Surrogate-model predictions

Task: estimate the ML-predicted r2SCAN+rVV10 result for CoPt (001) deposited on Co₂MnSi (111).
Answer: work of separation 4.65 J/m²

Task: estimate the ML-predicted r2SCAN+rVV10 result for Cr₃C₂ (001) deposited on CoAl (110).
Answer: work of separation 4.24 J/m²

Q: What does ML-predicted r2SCAN+rVV10 give for Nb₂C (011̄1) (anti-CdI2 structure) with a Ce (111) overlayer (remark: this method has passed no lab check, and failed one on pairs that react)?
A: The work of separation is 2.96 J/m².

Task: estimate the ML-predicted r2SCAN+rVV10 result for Zr (101̄1) deposited on Bi₂Te₃ (0001) (remark: this method failed a lab check: work of separation).
Answer: work of separation 2.38 J/m²

Q: What does ML-predicted r2SCAN+rVV10 give for WSi₂ (001) deposited on FeAl₆ (001)?
A: The work of separation is 2.85 J/m².

Q: What does ML-predicted r2SCAN+rVV10 give for Fm-3m TiN(100) on Pm-3m VIr3(100)?
A: The work of separation is 3.32 J/m².

Task: estimate the ML-predicted r2SCAN+rVV10 result for I4/mcm Ta5Si3(211) on Im-3m Li(110).
Answer: work of separation 2.2 J/m²

Q: What does ML-predicted r2SCAN+rVV10 give for Cr₅B₃ (001) deposited on LaMg₃ (100)?
A: The work of separation is 3.12 J/m².

Q: What does ML-predicted r2SCAN+rVV10 give for PdCu₃ (110) deposited on Sb (0001)?
A: The work of separation is 1.85 J/m².

Q: What does ML-predicted r2SCAN+rVV10 give for Os (0001) deposited on TlBiS₂ (0001) (remark: this method failed a lab check: work of separation)?
A: The work of separation is 0.93 J/m².

Q: What does ML-predicted r2SCAN+rVV10 give for CoSi₂ (110) deposited on MgSe (100) (remark: this method failed a lab check: work of separation)?
A: The work of separation is 0.64 J/m².

Q: What does ML-predicted r2SCAN+rVV10 give for P-3m1 MgBe2N2(0001) on P2/c ScNbO4(110)?
A: The work of separation is 0.76 J/m².